# Properties predicted by machine learning for possibly hypothetical materials (not first-principles results)

crystal	space group	case	theory	remark	(0/−) thermodynamic transition level above the valence band edge [eV]
kotoite (magnesium orthoborate)	-	Li_{Mg} defect	ML-DD-RSH-CAM	further charges may be stable	2.67
Ba2Al2Se5	P21/c	Se on Ba's site	ML-r2SCAN with HSE06 band edges	further charges may be stable	1.55
Al4SiO8	C2/m	Mg on Al's site	ML-HSE06 hybrid DFT	further charges may be stable	0.76
As3 N5	C2/c, No. 15	C_{N} defect	ML-HSE06 hybrid DFT	further charges may be stable	1.01
In2 O12 Si3 Sr3	Ia-3d, No. 230	Li_{Sr} defect	ML-DD-RSH-CAM	further charges may be stable	2.44
Ca1 Mn1 Se4 Sn2	P2/m, No. 10	V_{Ca} defect	ML-r2SCAN+rVV10 with HSE06 band edges	further charges may be stable	0.00
Ca4 Cu1 P3	P63/mmc, No. 194	P_{Cu} defect	ML-r2SCAN with HSE06 band edges	further charges may be stable	0.78
Mo1 O1 S1	P63mc, No. 186	Nb_{Mo} defect	ML-HSE06 hybrid DFT	further charges may be stable	0.16
hexagonal cesium cadmium bromide	-	Cd_{Cs} defect	ML-HSE06 hybrid DFT	further charges may be stable	2.56
cadmium silicon arsenide	I-42d, No. 122	O_{As} defect	ML-HSE06 hybrid DFT	further charges may be stable	0.85
Ag2ZnSnS4	Pca21	Si on Zn's site	ML-r2SCAN with HSE06 band edges	further charges may be stable	1.77
As4 Hg1 In4 Se1	R3m, No. 160	N_{As} defect	ML-r2SCAN+rVV10 with HSE06 band edges	further charges may be stable	0.47
Al4 Ca1 O8 Pb1	Imm2, No. 44	Na_{Ca} defect	ML-HSE06 hybrid DFT	further charges may be stable	0.80
La4Zr3O12	P1	Hf on La's site	ML-r2SCAN with HSE06 band edges	further charges may be stable	4.90
As4 Be1 Si2 Zn1	I-4, No. 82	Li_{Zn} defect	ML-DD-RSH-CAM	further charges may be stable	0.03
Cs3K2F5	Pm-3m	Zr on Cs's site	ML-r2SCAN with HSE06 band edges	further charges may be stable	6.93